Estimates, from a fitted model

# ML-estimated highest phonon frequency [wavenumbers]; ML-estimated Debye temperature [K]; ML-estimated thermal conductivity k [W/m·K]; ML-estimated melting point [kelvin]
TiCrC2 | 703, 900, 24.7, 2635
BaCu6 | 234, 250, 37.8, 1126
Cs6K6Re3Si2F32 | 717, 220, 0.77, 831
Tb2MgMnS6 | 386, 300, 1.24, 1478
Na2Al4RuS9 | 503, 290, 1.94, 1190
Te1.9Fe0.42Se4O0.1 | 296, 170, 0.97, 668
Fm-3m Cs2NaSc0.99Ti0.01F6 | 494, 290, 1.49, 1152
MnZn2TeO6 | 703, 440, 3.52, 1480